Compound  Symmetry  Theory  Bulk modulus B0 [GPa]
Sr8VTe2AsP5  Immm  ML-r2SCAN  42.8
ordered RbSr0.5Ca0.5Br3  P21/c, no. 14  ML-r2SCAN+rVV10  20.6
Ca3AlIn4  P4/mmm, no. 123  ML-r2SCAN  42.4
Hf2Os4InSb  P4/mmm  ML-r2SCAN+rVV10  242